Estimates, from a fitted model

For each compound: ML-estimated energy gap [eV]; ML-estimated Vickers hardness H_V [GPa]
Ca2ZnS0.92W0.08O6 | 5.38, 5.2
Ce0.7Er0.3O1.9 | 3.10, 8.3
ZrLaSbSe2 (P4/nmm, No. 129) | 0.31, 2.82
Fe2PdCl8 (P2_1/c, No. 14) | 1.84, 1.48
Rb2ZrO3 | 4.96, 2.95
Mn0.83Zn0.17SiN2 | 3.73, 14.1
BaNdSeO | 1.54, 3.51
In0.02Ga0.98Sb | 0.67, 4.25